Machine-learning estimates, not calculations

According to surrogate HSE06, the nearest-neighbour pair of substitutional Mn on the Ge site and the Mg-on-Si substitution in zinc-blende SiGe [F-43m] (an ordered alloy) has a binding energy in the neutral charge state of 1.13 eV.